In place of calculations or measurements, all entries below give a machine-learned model's estimate of what the named method would yield. Some random noise has been added.

For a vacancy of O next to interstitial Sc in Si2N2O (Cmc21), the binding energy (positive if they attract) (between neutral defects) expected from ML-HSE06 is 2.79 eV.
ML-HSE06 E$_{bind}$ (isolated defects minus complex) for neutral pair from neutral constituents for a nearest-neighbor B$_{Si}$–Li$_{Si}$ pair in zinc-blende Si$_{0.5}$Ge$_{0.5}$ (F$\bar{4}$3m, #216, compositionally ordered alloy): 0.9 eV.
This section concerns an interstitial manganese atom at the interface that SiGe(100) forms with amorphous HfN0.52O1.22 (remark: an idealized interface; a learned potential made the glass), whose minimum segregation energy (interface minus semiconductor interior, at the most favourable site) in ML-r2SCAN is -0.6 eV.
Modelling the Cr(110)/VN(110) (rock salt structure) junction incorporating 4.2 atoms of oxygen per square nanometre (remark: this method has passed no lab check, and failed one on pairs that react) with ML-r²SCAN+rVV10, one finds that the interfacial work of separation (both surfaces relaxed, impurity retained by the one that binds it more strongly) is 2.7 J/m².
ML-HSE06 association energy for neutral pair from neutral constituents (positive means attraction) for the Cl–C complex (Cl_i–C_i) in aluminum nitride: 2.5 eV.
Method: ML-r2SCAN; property: interface segregation energy (lowest-energy interface site minus semiconductor bulk site); structure: the LaSi2 (ThSi2 type)/SiGe(100) interface with one gold atom in an interstitial position (remark: an idealized interface); value: about -3.6 eV.
Estimated pair binding energy (neutral defects, > 0 is attractive) for Cl on O's site next to interstitial F in wurtzite ZnO (P63mc) (ML-HSE06): 1.9 eV.
Estimated best-site segregation energy (interface minus semiconductor interior) for the Ti/SiGe(100) interface with an extra zinc atom between lattice sites (remark: an idealized interface) (ML-r2SCAN): about -2.1 eV.
At the ML-HSE06 level, the binding energy of the complex (isolated defects minus complex) for neutral defects for Sb on O's site next to interstitial B in hexagonal La2O3 (P-3m1) is 4.5 eV.
In the case of W(110) in contact with Ta2C(01-11) (anti-CdI2 structure) across an interface containing fluorine at a coverage of 0.25 ML (remark: this method has passed no lab check, and failed one on pairs that react), the separation energy per unit area (after relaxation, impurity kept on the side that minimizes the energy) from ML-r²SCAN+rVV10 is about 2.3 J/m².
For the E_bind for neutral defects (> 0 is attractive) for a vacancy of O next to interstitial Mo in rutile GeO2 (P42/mnm), the ML-HSE06 value is 3.3 eV.
With ML-r²SCAN+rVV10, the relaxed film-substrate work of separation for the TiAl(101)/Hf-terminated SrHfO3(010) (orthorhombic perovskite structure) interface after the addition of a sheet density of 6.5e14 carbon atoms per cm² (remark: this method failed a lab check: a work of adhesion's change between two substrates) is 1.7 J/m².
In this work, the binding energy E_b for neutral defects (positive if bound) for a Pd interstitial defect adjacent to a C-for-La substitution in A-lanthana at the ML-HSE06 level is 1.9 eV.
Q: What is the ML-r2SCAN work of separation (relaxed, with the impurity staying on whichever surface gives the lower energy) for Bi(0001) on CoSi2(110) (fluorite structure) with fluorine at 2.29 monolayer coverage between them (remark: not checked against measurements)? A: about 0.30 J/m².
